Compound, Symmetry, Method, Result
LuWO4, P21/c, ML-r2SCAN and HSE06, high-frequency dielectric constant 5.32
NaLiTiF6, P-1, ML-HSE06, high-frequency dielectric constant 2.09
NaEr3GeS7, P63, ML-r2SCAN, high-frequency dielectric constant 6.39
BaZnTaN3, Cc, ML-r2SCAN, r2SCAN electronic dielectric constant 5.84
HfSi2O6, C2, ML-HSE06, high-frequency dielectric constant 2.44
SrCoON, P3m1, ML-r2SCAN, r2SCAN electronic dielectric constant 7.28
Sr2(CN2)Cl2, C2/m, ML-r2SCAN and HSE06, high-frequency dielectric constant 2.91
Na6PoTe2PbO4, Fm-3m, ML-HSE06, high-frequency dielectric constant 5.43
Sm6MgSn2O14, P3, ML-r2SCAN, high-frequency dielectric constant 4.06
Ba2InAsO6, Fm-3m, ML-HSE06, high-frequency dielectric constant 4.21
Cs3Bi3Te5Se5, Fmmm, "ML-HSE06, on the structure from r2SCAN+rVV10", high-frequency dielectric constant (HSE06) 9.8
BaCaSi, Pnma, ML-r2SCAN, high-frequency dielectric constant 14.2
Mg2ZnWN4, I-42m, ML-HSE06, high-frequency dielectric constant 5.10
distrontium stannate, Cmce, ML-HSE06, high-frequency dielectric constant 3.50
Al4Fe2O9, P-3c1, ML-HSE06, high-frequency dielectric constant 3.94
Y3In3B2N4O6, P63mc, ML-r2SCAN, high-frequency dielectric constant 4.63
Hg2ZnBeTe4, I-42m, ML-r2SCAN and r2SCAN+rVV10, high-frequency dielectric constant 9.7
Mg3BeS4, I-42m, ML-r2SCAN, r2SCAN electronic dielectric constant 4.07
BaBi2O4, Fd-3m, ML-r2SCAN and HSE06, high-frequency dielectric constant 4.31
NaInSnTe2S2, C2/c, ML-r2SCAN and r2SCAN+rVV10, high-frequency dielectric constant 6.49
Nd2Tb4O9, P2/m, ML-r2SCAN, high-frequency dielectric constant 4.11
ZnGaIn2GeN5, C2221, ML-r2SCAN, r2SCAN electronic dielectric constant 6.88
Bi2CdO4, P2/c, ML-HSE06, high-frequency dielectric constant 4.77
Li8Al2S7, P-1, ML-r2SCAN, r2SCAN electronic dielectric constant 3.76